Machine-learning estimates, not calculations

wurtzite GaN, V_N-F_i pair
functional: estimated HSE06
reaction energy gain for v_N(+1) + F_i(-1) → v_N–F_i(0): 1.72 eV

tetragonal ZrO2, O-site N with an adjacent O vacancy carrying total charge -1
functional: ML-HSE06
migration energy: 2.46 eV

hexagonal BN, nearest-neighbour configuration of the Mg-on-B substitution and a single Y atom replacing B
functional: ML-predicted HSE06
reaction energy gain for Mg_B(+1) + Y_B(+1) → Mg_B–Y_B(+2): 1.17 eV

Al2O3 [C2/m], As migration by the interstitial mechanism, θ-phase, charge +5
functional: estimated HSE06
migration energy: 2.43 eV

anatase TiO2 [I41/amd], nearest-neighbour pair of Y substituting for Ti and Sr at a site normally held by Ti
functional: estimated HSE06
binding energy (positive if they attract) (Sr_Ti(0) + Y_Ti(0) → Sr_Ti–Y_Ti(0)): 0.22 eV

β-Ga2O3, one Na atom in an interstitial position and interstitial Be side by side
functional: ML-HSE06
binding energy when E_F lies at mid-gap: -0.56 eV

monoclinic HfO2, Fe on Hf's site next to Ta on Hf's site
functional: ML-estimated HSE06
binding energy with pair and constituents neutral: 3.74 eV

4H-SiC, Sc replacing a Si atom next to a Sn_Si substitution
functional: estimated HSE06
remark: shallow levels aren't counted
0/-1 ionization level above the VBM: 0.53 eV